Learned estimates of DFT results for known or invented materials (not simulated directly):

At the ML-r²SCAN level, W13Ge10.5Bi6.6O69.9 glass (remark: a learned potential made the glass) shows a dielectric constant κ (static) of 11.